Estimates, from a fitted model

Columns: ML-estimated modulus of rigidity [GPa]; ML-estimated room-temperature thermal conductivity [W/(m K)]; ML-estimated highest phonon frequency [cm^-1]; ML-estimated θ_D [kelvins]
In₂ErCa₃SbP₄: 32.5, 1.5, 326, 280
Mn₃Ca₂P₄H₂O₁₆: 40.7, 1.9, 1694, 493
ReAlSc₆O₁₄: 74, 3.6, 864, 576
Ca₀.₂Mg₀.₈F₂: 43.9, 5.9, 528, 551
P₂C₂SO₁₀: 18.3, 3.6, 1605, 370
Sr₂H₂S₂O₇: 22.5, 1.7, 1989, 353
Ti₂La₂S₇: 33.7, 0.69, 393, 318
Ag3CsO5Sm2: 26.9, 1.5, 602, 238